Estimates for ideal, clean interfaces

rhombohedral AlF<sub>3</sub>(10-11)/β-NaN<sub>3</sub>(11-20) interface by ML-r2SCAN+rVV10 → W<sub>sep</sub> 0.33 J/m2
cubic Ti<sub>2</sub>C(100)/orthorhombic Ag<sub>3</sub>Sn(001) interface by ML-r2SCAN+rVV10 → W<sub>sep</sub> 2.31 J/m2
Pm-3m LaAlO3(110) on F-43m AgI(110) by ML-r2SCAN+rVV10 → W<sub>sep</sub> 0.47 J/m2
Mg(0001) on Mo2C(110) (ζ-Fe2N structure) by ML-r2SCAN+rVV10 (remark: this method has passed no lab check, and failed one on pairs that react) → W<sub>sep</sub> 2.94 J/m2